Estimates for ideal, clean interfaces

Compound, Theory, Remark, W_sep [J m⁻²]
Fe(110)/SrMoO₄(112), estimated r²SCAN+rVV10, this method failed a lab check: a work of adhesion's change between two substrates, 1.2
pyrochlore Bi₂Ir₂O₇(111) covered by monoclinic Pt₆Si₅(001), estimated r²SCAN+rVV10, -, 2.82